Estimated by a model fitted to DFT

We ran estimated r2SCAN+rVV10 on Pm-3m ScRh3(110)/Pmn2_1 AgCd2GaS4(100) (remark: this method failed a lab check: work of separation) and found that its work of separation W_sep is 2.29 J m⁻².
We ran estimated r2SCAN+rVV10 on R-3m KTbS2(10-14)/Pm-3m BaSnO3(110) and found that its work of separation W_sep is 0.88 J m⁻².
We ran estimated r2SCAN+rVV10 on Pnma Pd3B(110)/I4/mmm In(001) and found that its work of separation W_sep is 2.71 J m⁻².
When Im-3m V(110) on P63/mmc Hf(0001) is calculated with estimated r2SCAN+rVV10, the work of separation W_sep is 4.36 J m⁻².
When Fm-3m Ag(111) on P21/m PbTi3O7(001) is calculated with estimated r2SCAN+rVV10 (remark: this method failed a lab check: work of separation), the work of separation W_sep is 0.78 J m⁻².
We ran estimated r2SCAN+rVV10 on Pm-3m TbMg(110)/R-3m TlBiTe2(10-14) (remark: this method failed a lab check: work of separation) and found that its work of separation W_sep is 1.74 J m⁻².
When I-42m V3S(110)/Pm-3m LaZn(110) is calculated with estimated r2SCAN+rVV10, the work of separation W_sep is 2.26 J m⁻².
When I4/mcm TiSb2(112)/P-31m Ta2N(10-10) is calculated with estimated r2SCAN+rVV10, the work of separation W_sep is 3.22 J m⁻².
When Fm-3m Cu(111)/Fm-3m HfN(100) is calculated with estimated r2SCAN+rVV10, the work of separation W_sep is 2.55 J m⁻².
We ran estimated r2SCAN+rVV10 on P-3m1 Sc2C(10-10)/P6_3/mmc Sr(0001) and found that its work of separation W_sep is 1.14 J m⁻².
When P6_3/mmc Zn(10-10)/Fm-3m NiSi2(111) is calculated with estimated r2SCAN+rVV10, the work of separation W_sep is 1.67 J m⁻².
When Y(0001)/B-terminated rhombohedral MoB2-type MoB2(0001) is calculated with estimated r2SCAN+rVV10 (remark: this method has passed no lab check, and failed one on pairs that react), the work of separation W_sep is 4.48 J m⁻².
When P6_3/mmc Er(10-10)/P6_3mc CdBr2(0001) is calculated with estimated r2SCAN+rVV10 (remark: this method failed a lab check: work of separation), the work of separation W_sep is 1.66 J m⁻².
When Pm-3m SmRh(100)/R-3m KHoS2(10-14) is calculated with estimated r2SCAN+rVV10 (remark: this method failed a lab check: work of separation), the work of separation W_sep is 1.61 J m⁻².
When P6_3/mmc Nd(0001)/Pnnm CrB4(001) is calculated with estimated r2SCAN+rVV10, the work of separation W_sep is 3.36 J m⁻².
When P6_3/mcm Sc5Si3(10-10)/P-6m2 MoP(0001) is calculated with estimated r2SCAN+rVV10, the work of separation W_sep is 4.38 J m⁻².
When I4_1/amd Mo2N(001)/R3m NiS(02-21) is calculated with estimated r2SCAN+rVV10, the work of separation W_sep is 2.51 J m⁻².
We ran estimated r2SCAN+rVV10 on Fd-3m LaRh2(100)/I4_1/a BaWO4(112) (remark: this method failed a lab check: work of separation) and found that its work of separation W_sep is 1.02 J m⁻².
When P4/mbm Ta3B2(111)/Cmcm TaB(010) is calculated with estimated r2SCAN+rVV10, the work of separation W_sep is 5.65 J m⁻².
When Pm-3m NiAl(110)/P6_3/mmc Hf2S(10-10) is calculated with estimated r2SCAN+rVV10, the work of separation W_sep is 2.48 J m⁻².
When P-6m2 MoC(10-10) on P42/mnm MnO2(100) is calculated with estimated r2SCAN+rVV10 (remark: this method failed a lab check: work of separation), the work of separation W_sep is 1.96 J m⁻².
We ran estimated r2SCAN+rVV10 on Fd-3m LaRh2(111)/Fm-3m ZrB12(111) and found that its work of separation W_sep is 4.6 J m⁻².
When P4/mmm BaNb7O9(001)/Fm-3m HgF2(100) is calculated with estimated r2SCAN+rVV10 (remark: this method failed a lab check: work of separation), the work of separation W_sep is 2.02 J m⁻².
When Pnma LaYO3(100)/P-43n Ag3PO4(110) is calculated with estimated r2SCAN+rVV10, the work of separation W_sep is 1.27 J m⁻².